Values estimated by a neural network for materials that may not exist (not simulated directly)

We ran ML-r2SCAN+D3 on amorphous Ge30Sb25Te45 (remark: a learned potential made the glass) and found that its E_form is 0.05 eV atom⁻¹. We ran ML-r2SCAN+rVV10 on monolayer BiOI contacted by Sb(01-12) and found that its energy per unit area to separate the interface into unrelaxed slabs is 0.27 J/m2. When Cu4F21H3Sc4 in #15 is calculated with ML-r2SCAN+U, the G-modulus is 40.0 GPa. When monolayer HfS2 contacted by Cd(0001) is calculated with ML-r2SCAN+rVV10, the energy per unit area to separate the interface into unrelaxed slabs is 0.52 J/m2. When Nb3Co on top of SiO2 is calculated with ML-DFT (r2SCAN) (remark: a learned potential made the glass), the work per unit area to separate the interface without relaxation is 2.06 J/m2. When the (21-31) C4TaW3 surface in #187 is calculated with ML-RPBE, the OH adsorption energy (RPBE) is -1.35 eV. When CoAl(110) bonded to TaB(111) is calculated with ML-r2SCAN+rVV10 (remark: this method failed a lab check), the work of separation is 4.26 J/m2. When In0.125Ga0.875As/In0.6875Ga0.3125As on GaAs(001) is calculated with ML-HSE06 + SOC (remark: this method failed a lab check), the electron barrier from In0.125Ga0.875As into In0.6875Ga0.3125As is -0.36 eV. When CuMg3Mn4 in #166 is calculated with ML-DFT (r2SCAN), the heat of formation is 0.07 eV atom⁻¹. We ran ML-RPBE on the (1 3 0) AlGaY surface in #63 and found that its energy of hydrogen adsorption with the revised Perdew–Burke–Ernzerhof (RPBE) functional is -0.41 eV. When NiZn on Ga2AsP(001) is calculated with ML-DFT (r2SCAN), the specific interfacial energy is 0.91 J/m2. We ran ML-r2SCAN+rVV10 on C12H18N8O6 in #2 and found that its predicted Eg is 3.03 eV. We ran ML-DFT (r2SCAN) on the (1 1 0) MoOSi2 surface in #99 and found that its surface formation energy is 1.38 J/m2. When CdCsNdTe3 in #63 is calculated with ML-hybrid DFT (HSE06) (remark: 4f levels left out), the predicted Eg is 2.14 eV. We ran ML-DFT (r2SCAN) on CCr2SiY in #63 and found that its G-modulus is 86 GPa. We ran ML-DFT (r2SCAN) on FrO4RbSc2 in #166 (remark: without LO-TO splitting) and found that its highest optical phonon frequency at Γ is 566 cm-1. We ran ML-r2SCAN+rVV10 with HSE06 band edges on hexagonal C(0001) on a rhombohedral LiCoO2(10-14) substrate (remark: this method failed a lab check) and found that its φBn is 2.37 eV. We ran an ML model of the study of a defect (r2SCAN, against HSE06's band edges) on an Al_{Ga} center in CuGa2LiO4 in #164 (remark: further charges may be stable) and found that its formation energy of the defect with the Fermi level at mid-gap, under growth conditions that favour it is -0.04 eV. We ran an ML model of a dielectric-dependent hybrid + SOC on KTa0.75Nb0.25O3/YScO3 on KNbO3(001) (remark: this method failed a lab check) and found that its electron barrier from KTa0.75Nb0.25O3 into YScO3 is 3.14 eV. When amorphous Ni79Si17Zr4 is calculated with ML-DFT (r2SCAN) (remark: a learned potential made the glass), the density is 8.16 g/cm^3. When the (1 0 0) Li10O9Zn4 surface in #137 is calculated with ML-DFT (r2SCAN), the surface formation energy is 1.06 J/m2. We ran ML-r2SCAN with HSE06's shift on amorphous 60.3HfO2·27.9SiO2·11.7Sc2O3 (remark: a learned potential made the glass; this method failed a lab check) and found that its predicted Tauc optical gap is 5.72 eV. When amorphous B77Fe23 oxynitride with 50% N is calculated with ML-r2SCAN+rVV10 (remark: a learned potential made the glass), the Young's modulus is 92 GPa. When monolayer BiOI contacted by VS2 is calculated with ML-r2SCAN+rVV10, the energy per unit area to separate the interface into unrelaxed slabs is 0.26 J/m2. When hexagonal AlN(10-10)/tetragonal HgCdTe2(100) [zincblende (110)] is calculated with ML-r2SCAN+rVV10 with HSE06 band edges, the hole barrier from AlN into HgCdTe2 is -1.84 eV. When AuRhTaZn in #99 is calculated with ML-r2SCAN, quasi-harmonic to first order, the r²SCAN orientation-averaged coefficient of linear thermal expansion at 300 K is 11.1 ppm/K. When the (-111) surface of C30H28N6NiO4S2 in P-1 is calculated with ML-r2SCAN+rVV10, the ionization energy is 4.77 eV. We ran ML-DFT (r2SCAN) on amorphous 70Y2O3·30Nb2O5 (remark: a learned potential made the glass) and found that its static relative permittivity εr is 20.9. When the (0 1 -1) Gd4Hf2NiO12 surface in #2 (from the bulk band edges) is calculated with ML-hybrid DFT (HSE06), the ionization energy is 7.17 eV. We ran ML-r2SCAN with HSE06 band edges on a F_{O} center in hafnium(IV) oxide in #14 (optimal growth conditions for forming the defect) (remark: further charges may be stable) and found that its formation energy for EF in the middle of the band gap is -1.58 eV. When the monolayer MoTe2/B0.8Mg0.2O1.4 interface is calculated with ML-r2SCAN with hybrid band edges (remark: a learned potential made the glass; this method failed a lab check), the electron barrier from MoTe2 into B0.8Mg0.2O1.4 is 2.75 eV. When P63/mmc PtSb(10-10) on F-43m AlP(110) is calculated with ML-r2SCAN+rVV10 with HSE06 band edges (remark: this method failed a lab check), the φBn is 0.91 eV.